Task: estimate the ML-r²SCAN+rVV10 result for P63/mcm Nb5N6(0001) on Fm-3m MgO(100) (remark: this method failed a lab check).
Answer: work of separation (WoS) 1.2 J/m2